At the ML model of a dielectric-dependent hybrid + SOC level, SrZrO3/LaAl0.5Y0.5O3 on SrHf0.5Ge0.5O3(001) (remark: this method failed a lab check) shows a conduction band offset (second layer relative to the first layer) of 1.28 eV.
According to an ML model of a dielectric-dependent hybrid + SOC, CaSn0.75Ti0.25O3/LaGa0.75Sc0.25O3 on KTaO3(001) (remark: this method failed a lab check) has a conduction band offset (second layer relative to the first layer) of 1.57 eV.
At the ML model of a dielectric-dependent hybrid + SOC level, SrZr0.25Hf0.75O3/Sr0.5Pb0.5Hf0.25Ti0.75O3 on NdGaO3(001) (remark: this method failed a lab check) shows a conduction band offset (second layer relative to the first layer) of -2.10 eV.
At the ML model of a dielectric-dependent hybrid + SOC level, YLuO3/PbZr0.75Sn0.25O3, pseudomorphic on Ba0.5Pb0.5ZrO3(001) (remark: this method failed a lab check) shows a conduction band offset (second layer relative to the first layer) of -2.51 eV.
At the ML model of a dielectric-dependent hybrid + SOC level, Sr0.5Ca0.5TiO3/BiAl0.25Sc0.75O3, pseudomorphic on Ca0.5Pb0.5Hf0.25Sn0.75O3(001) (remark: this method failed a lab check) shows a conduction band offset (second layer relative to the first layer) of 0.54 eV.
At the ML model of a dielectric-dependent hybrid + SOC level, β-Ga2O3/β-Al1.25Ga0.75O3 on β-Al0.5Ga1.5O3(−201) (remark: this method failed a lab check) shows a conduction band offset (second layer relative to the first layer) of 1.06 eV.
At the ML model of a dielectric-dependent hybrid + SOC level, Y0.5Bi0.5LuO3/BaTiO3, pseudomorphic on BaHf0.5Sn0.5O3(001) (remark: this method failed a lab check) shows a conduction band offset (second layer relative to the first layer) of -1.86 eV.
At the ML model of a dielectric-dependent hybrid + SOC level, LaLuO3/CaSnO3, pseudomorphic on K0.5Ag0.5SbO3(001) (remark: this method failed a lab check) shows a conduction band offset (second layer relative to the first layer) of -2.81 eV.
At the ML model of a dielectric-dependent hybrid + SOC level, β-Al0.25In0.25Ga1.5O3/β-Al0.5Ga1.5O3, pseudomorphic on β-Al0.5In0.5GaO3(001) (remark: this method failed a lab check) shows a conduction band offset (second layer relative to the first layer) of 0.29 eV.
At the ML model of a dielectric-dependent hybrid + SOC level, Ba0.5Ca0.5ZrO3/LaScO3, pseudomorphic on Ca0.5Pb0.5HfO3(001) (remark: this method failed a lab check) shows a conduction band offset (second layer relative to the first layer) of 1.17 eV.
According to an ML model of a dielectric-dependent hybrid + SOC, β-Al1.5In0.5O3/β-Al0.5In0.5GaO3 on β-Al1.25Ga0.75O3(001) (remark: this method failed a lab check) has a conduction band offset (second layer relative to the first layer) of -0.87 eV.
According to an ML model of a dielectric-dependent hybrid + SOC, β-Ga2O3/β-Al1.5Ga0.5O3, pseudomorphic on β-AlIn0.5Ga0.5O3(001) (remark: this method failed a lab check) has a conduction band offset (second layer relative to the first layer) of 1.24 eV.